largely disordered Ag$_3$Ru on top of amorphous HfO$_2$; ML-r2SCAN meta-GGA (remark: a learned potential made the glass; this method failed a lab check); effective metal work function: 4.36 eV
Br$_{10}$NaRbSr$_3$Zn (space group Cm, monoclinic); ML-r²SCAN+rVV10; predicted band-gap energy: 4.15 eV
C$_6$NaSn$_2$Ta$_7$ (space group R3m, rhombohedral); ML-r2SCAN meta-GGA; incompressibility: 164 GPa
BaC$_2$Ti$_2$Y (001) (space group I4/mmm, tetragonal); ML-r2SCAN meta-GGA; surface energy γ: 0.33 J/m2
F$_3$N$_{10}$Na$_{13}$P$_4$ (space group Fm-3m, cubic); ML-r2SCAN meta-GGA; electron band mass: 0.46 m0
Zn–Ta–W–Ge–O glass (26.9 at.% Zn, 6.8 at.% Ta, 3.2 at.% W, 3.2 at.% Ge and 59.9 at.% O); ML-r²SCAN+rVV10 (remark: a learned potential made the glass); Young's modulus: 84 GPa
Ba$_7$O$_{19}$Os$_2$Sc$_2$Zr$_2$ (space group P-1, triclinic); ML-r2SCAN meta-GGA; shear modulus of elasticity: 86 GPa
Hf–Ti–Al–O glass (20.9 at.% Hf, 10.5 at.% Ti, 2.4 at.% Al and 66.3 at.% O); ML-r²SCAN+rVV10 (remark: a learned potential made the glass); dens.: 7.54 g cm⁻³
CoSi/ZnO(000-1) interface; ML-r2SCAN meta-GGA; interfacial energy per unit area (γ$_{int}$): 0.42 J/m2
AlIn$_2$Sc$_3$ (space group P4/mmm, tetragonal); ML-r2SCAN meta-GGA; electrical resistivity at 300 K: 22.0 μΩ cm
Cd$_2$O$_5$Sc$_2$ (space group C2/m, monoclinic); ML-r2SCAN meta-GGA (remark: without LO-TO splitting); highest phonon wavenumber at q = 0 (without LO–TO splitting): 624 cm⁻¹
Au$_3$Ga$_5$Rh$_2$ (space group Cmc2$_1$, orthorhombic); ML-DFT (PBEsol); electrical resistivity at 300 K: 36.4 μΩ cm
AsLa$_3$Te$_3$ (space group P2$_1$/m, monoclinic); ML-r²SCAN+rVV10; incompressibility: 39.4 GPa
Ti$_5$Sn$_3$/BP(001) interface; ML-r2SCAN meta-GGA; interfacial energy per unit area (γ$_{int}$): 0.63 J/m2
orthorhombic V$_2$MoO$_8$(010) on top of cubic Cu$_3$NbS$_4$(110); ML-r²SCAN+rVV10 with HSE06 band edges; VBO (film − the substrate): -1.38 eV
Ba2PdCu (space group R3m), (01-15) surface; ML-r2SCAN meta-GGA; surface energy γ: 0.40 J/m2
Gd$_2$Mg$_4$S$_9$ (space group P-3c1, trigonal), S self-interstitial; ML-r²SCAN with HSE06 band edges (remark: further charges may be stable); charge-state transition level (+1/0) referenced to the VBM: 0.53 eV
PbTiO3/KNb0.5Sb0.5O3 on SrTiO3(001); an ML model of a dielectric-dependent hybrid+SOC (remark: this method failed a lab check); CBO (second layer − the first layer): 0.93 eV
amorphous Ge37Ga7Se56; ML-HSE06 hybrid DFT (remark: a learned potential made the glass); predicted E$_{gap}$ (excl. tail states): 2.06 eV
Au$_2$Mg$_5$Sr (space group Immm, orthorhombic); ML-r2SCAN meta-GGA; ω$_p$: 5.60 eV
NaTe$_6$Tl$_9$ (110) (space group I4/m, tetragonal); ML-r2SCAN meta-GGA; work function Φ: 3.96 eV
Al$_{0.3125}$Ga$_{0.6875}$As$_{0.875}$Sb$_{0.125}$/In$_x$Al$_{1-x}$As (x = 0.0625) heterojunction, coherently strained to (110)-oriented Ge; ML-HSE06+SOC (remark: this method failed a lab check); VBO (first layer − the second layer): 0.58 eV
InAl2P3 (space group Cc), S on P's site; ML-r²SCAN with HSE06 band edges (remark: further charges may be stable); charge-state transition level (0/-1) referenced to the VBM: 2.30 eV
AsF$_5$Mg$_2$ (space group P2$_1$/c, monoclinic); ML-HSE06 hybrid DFT; predicted band-gap energy: 4.48 eV
single-layer WS$_2$/Sc(0001); ML-r²SCAN+rVV10 with HSE06 band edges (remark: this method failed a lab check); Schottky barrier to the conduction band: 0.62 eV
amorphous Si46In12Te42; ML-r²SCAN+rVV10 (remark: a learned potential made the glass); dens.: 4.44 g cm⁻³
tetragonal Ba$_2$HfS$_4$(001) on top of cubic NaBr(100); ML-r²SCAN+rVV10 with HSE06 band edges; VBO (film − the substrate): 1.69 eV
F$_{12}$Mg$_3$SrTl$_4$ (space group R-3m, rhombohedral); ML-r2SCAN meta-GGA; effective mass of a hole (m*$_h$): 2.93 m0
SiTeSe glass (atomic ratio Si:Te:Se = 17:5:78); ML-r2SCAN meta-GGA (remark: a learned potential made the glass); low-frequency dielectric constant: 7.6
Cs2LiAlH6 (space group R-3m), Cs vacancy; ML-r²SCAN with HSE06 band edges (remark: further charges may be stable); charge-state transition level (0/-1) referenced to the VBM: 0.98 eV
wakefieldite (yttrium orthovanadate), Mo dopant on a vanadium site; ML-HSE06 hybrid DFT (remark: further charges may be stable); charge-state transition level (+1/0) referenced to the VBM: 3.74 eV
Ir2Si (space group Pnma), (001) surface; ML-DFT-LDA; work function Φ: 5.28 eV